Rough figures, taken from calculations and perturbed at random

When the N-F pair (N_O–F_i) in monoclinic ZrO2 is calculated with approximate HSE06 (remark: N_O–F_i(+3) can rearrange into a lower defect; the host may rearrange around N_O–F_i(+3); N_O–F_i can rearrange into a lower defect; F_i can rearrange into a lower defect), the E_b (positive means attraction) for (N_O–F_i)[3+] formed from N_O[4+] + F_i[-] is 2.33 eV.